an ML model of the study of adsorption in HSE06+D4 (starting from r²SCAN's structures) gives the (301) surface of NbInSn (P4/mbm) an OH adsorption energy (HSE06+D4) of -1.4 eV.
ML-RPBE gives the (010) surface of Cr2IrB2 (Pnnm) a RPBE-calculated hydrogen adsorption energy ΔE_H* of -0.6 eV.
ML-RPBE predicts that the monoclinic ZrTi₅C₃ (201̄) surface (C2/m) has a RPBE-calculated hydrogen adsorption energy ΔE_H* of -1.1 eV.
ML-RPBE predicts that the (110) surface of NaInTe2 (I-42d) has a RPBE-calculated hydrogen adsorption energy ΔE_H* of 0.9 eV.
ML-r2SCAN gives the (0001) surface of Ru (P63/mmc) a r²SCAN adsorption energy of F of -0.5 eV.
ML-r2SCAN gives the triclinic Li₂PaWO₆ (011) surface (P1̄) a r²SCAN adsorption energy of H of 0.0 eV.
an ML model of the study of adsorption in HSE06 (starting from r²SCAN's structures) gives the tetragonal Cu₈Si₂Ni₃ (100) surface (P4/n) an E_ads of CO (HSE06) of -1.5 eV.
an ML model of the study of adsorption in HSE06+D4 (starting from r²SCAN's structures) gives the orthorhombic AgGeZnSiS₄ (100) surface (Pna2₁) a CO adsorption energy (HSE06+D4) of -0.5 eV.
ML-RPBE predicts that the hexagonal Ti₂InN (0001) surface (P6₃/mmc) has a RPBE-calculated hydrogen adsorption energy ΔE_H* of -1.3 eV.
ML-RPBE predicts that the tetragonal K₂Ba₄Al₂P (001) surface (I4̄m2) has a RPBE-calculated hydrogen adsorption energy ΔE_H* of -0.4 eV.
an ML model of the study of adsorption in HSE06 (starting from r²SCAN's structures) predicts that the tetragonal Ta₄BeAl (110) surface (P4/mcc) has a S adsorption energy (HSE06) of -3.4 eV.
ML-RPBE gives the tetragonal AuPt₂Si₆ (103) surface (I4/mmm) a CH₃ adsorption energy (RPBE) of 0.1 eV.